Task: estimate the ML-r²SCAN+rVV10 result for Be4CdHgTe4S4 [Pnc2].
Answer: lattice vibrational free energy at 600 K -125 meV per atom